Estimates, from a fitted model

For each compound: ML-estimated formation enthalpy [eV/atom]; ML-estimated thermal conductivity [W/m·K]; ML-estimated melting point T_m [K]
K2CrS4: -1.01 1.43 850
ZnH8SeO8: -1.08 1.07 490
SrTaN2: -1.50 13.2 2506
silicon monoselenide (SiSe) (Fd-3m, cubic): -0.34 6.5 1091
La2ReNCl7: -1.94 0.90 947
SrSiF6 (R-3m): -3.82 3.12 921
Na2Cr4O13 (P21, monoclinic): -1.72 2.65 645
LuH2BrO2: -2.17 1.81 1025